Surrogate-model predictions

Formula	Symmetry	Case	Method	E_b for neutral defects (positive if bound) [eV]
monoclinic HfO2	P21/c	As on O's site next to Sr on Hf's site	ML-HSE06	3.83